Rough figures, taken from calculations and perturbed at random

At the approximate DFT-HSE06 level, a La dopant on a Ca site neighboring an Y dopant on a Ca site in alpha-CaF₂ shows a binding energy (positive if they attract) (La_Ca(+1) + Y_Ca(+1) → La_Ca–Y_Ca(+2)) of 0.12 eV.
According to approximate DFT-HSE06, C on Al's site next to Ge on Al's site in α-Al2O3 (space group R-3c) (remark: C_Al–Ge_Al(-3) has rearranged away from the named sites; the host may rearrange around C_Al–Ge_Al(-3); the host may rearrange around C_Al(-2)) has a binding energy (positive if they attract) (C_Al(-2) + Ge_Al(-1) → C_Al–Ge_Al(-3)) of 2.23 eV.